Machine-learning estimates for possibly hypothetical materials.

GaAs0.625Sb0.375/In0.3125Al0.6875P interface on a (110) In0.3125Al0.6875P substrate
functional: ML-HSE06 + SOC
remark: this method failed a lab check
Ev(GaAs0.625Sb0.375) - Ev(In0.3125Al0.6875P): 1.51 eV

Ge/Zn0.125Cd0.25Mg0.625S interface on a (110) InP substrate
functional: ML-HSE06 + SOC
remark: this method failed a lab check
Ev(Ge) - Ev(Zn0.125Cd0.25Mg0.625S): 2.42 eV

In0.3125Al0.5Ga0.1875N/ZnO interface on a (0001) GaN substrate
functional: ML-HSE06 + SOC
remark: this method failed a lab check
Ev(In0.3125Al0.5Ga0.1875N) - Ev(ZnO): -0.03 eV

In0.1875Ga0.8125As/AlP interface on a (110) GaAs substrate
functional: ML-HSE06 + SOC
remark: this method failed a lab check
Ev(In0.1875Ga0.8125As) - Ev(AlP): 1.04 eV